Approximate values from a learned model for known or invented materials (not first-principles results)

We ran an ML model of a learned potential on glassy Se-Ge-Si (44 at.% Ge and 10 at.% Si, balance Se) and found that its volumetric mass density is 4.34 g/cm^3.

We ran an ML model of a learned potential on amorphous Si55Al25Sr20 oxide and found that its volumetric mass density is 2.85 g/cm^3.